Machine-learning estimates, not calculations

- monoclinic Nb2Se(001) on rhombohedral Ga2O3(10-11): surrogate r²SCAN+rVV10 (remark: this method failed a lab check: work of separation) interface separation energy 1.2 J m-2